ML-r²SCAN predicts that the (001) surface of YNbO4 (I41/a) (from the bulk band edges) has an E_vac − E_VBM of 7.73 eV.